Surrogate-model predictions

compound & method & remark & W$_{sep}$ [J/m2] \\
\hline
TiIr$_3$(111) [Pm-3m]/ZrW$_2$(111) [Fd-3m] & estimated r2SCAN+rVV10 & - & 6.01 \\
P4/mmm NbRu(101) on Fd-3m LaPt2(111) & estimated r2SCAN+rVV10 & - & 3.22 \\
C2/m As2Te3(100) on I4/m Ba2CaWO6(101) & estimated r2SCAN+rVV10 & - & 0.45 \\
Pd$_3$Te$_2$(010) [Cmcm]/BaMg$_2$P$_2$(0001) [P-3m1] & estimated r2SCAN+rVV10 & this method failed a lab check: work of separation & 1.73 \\
LaAlO$_3$(01-12) [R-3c]/Y$_3$TaO$_7$(010) [C222$_1$] & estimated r2SCAN+rVV10 & - & 2.6 \\
Cu$_3$Al(100) [Pmmn]/Cr$_3$C(010) [Pnma] & estimated r2SCAN+rVV10 & - & 4.5 \\
HfMo$_2$(111) [Fd-3m]/In$_4$Te$_3$(010) [Pnnm] & estimated r2SCAN+rVV10 & this method failed a lab check: work of separation & 2.19 \\
Ba$_2$Nb$_5$O$_9$(001) [P4/mmm]/FePt(100) [P4/mmm] & estimated r2SCAN+rVV10 & - & 2.06 \\